Q: What does ML-r²SCAN with HSE06 band edges give for a Pb-on-Bi substitution (PbBi) in Hf$_{3}$Ni$_{4}$Bi$_{4}$ intermetallic in I-42m (in the growth environment that most promotes this defect) (remark: further charges may be stable)?
A: The formation energy with Fermi level in mid gap is 0.33 eV.

Task: estimate the ML-DFT-r2SCAN result for RhIrSc$_{4}$ intermetallic in P4/mmm.
Answer: plasma frequency 3.06 eV

Task: estimate the ML-r²SCAN+rVV10 result for SrPd$_{2}$Ge$_{2}$ (strontium palladium germanide) in I4/mmm.
Answer: bulk modulus 89 GPa

Q: What does ML-DFT-r2SCAN give for In6Sn2Sb4Au11 in C2/m (remark: without LO-TO splitting)?
A: The highest zone-center phonon is 155 cm⁻¹.